{"compound": "triclinic BaZn2SnF8", "space_group": "P1", "method": "ML-r²SCAN", "me*[001] [mₑ]": 1.13}
{"compound": "monoclinic In3Ga4AlSe12S8", "space_group": "P2", "method": "ML-r²SCAN", "me*[001] [mₑ]": 0.80}